Estimates for ideal, clean interfaces

ML-predicted r2SCAN+rVV10 gives HfB12(100) on a K2PdCl4(001) substrate (remark: this method failed a lab check: work of separation) a work of separation of 0.26 J/m².

ML-predicted r2SCAN+rVV10 gives NbP(001) on an AuSn(10-10) substrate a work of separation of 2.88 J/m².

ML-predicted r2SCAN+rVV10 gives MoSi2(110) on an Ag(111) substrate a work of separation of 2.3 J/m².

ML-predicted r2SCAN+rVV10 predicts that FeNi(101) on a hexagonal GaN(11-20) substrate (remark: this method failed a lab check: work of separation) has a work of separation of 2.41 J/m².

ML-predicted r2SCAN+rVV10 predicts that Fe(110) on TaN(10−11) (ε-TaN structure) (remark: this method has passed no lab check, and failed one on pairs that react) has a work of separation of 3.74 J/m².

ML-predicted r2SCAN+rVV10 predicts that HfSiS(001) on a Cu6Sn5(001) substrate has a work of separation of 0.81 J/m².

ML-predicted r2SCAN+rVV10 gives Sb(0001) on a Nb3Au(111) substrate a work of separation of 2.37 J/m².

ML-predicted r2SCAN+rVV10 gives CaCd2Sb2(0001) on a BaSiF6(11-20) substrate a work of separation of 0.29 J/m².